Estimates from a network trained on simulations

SiGe7As16Pd48 in Cmc21 by ML-DFT-r2SCAN → compression modulus 150 GPa
Be2PbO4 in I-4 by ML-DFT-r2SCAN → estimated bandgap 1.5 eV
4H-SiC–amorphous Mg2Sc2O5 interface by ML-r2SCAN with hybrid band edges (remark: a learned potential made the glass; this method failed a lab check) → conduction-edge offset (insulator minus the semiconductor) 0.5 eV
CdAlAsSe in R3m, gold dopant on a cadmium site (Au(Cd)) by ML-DFT-HSE06 (remark: further charges may be stable) → charge-state transition level (0/+1) referenced to the VBM 0.1 eV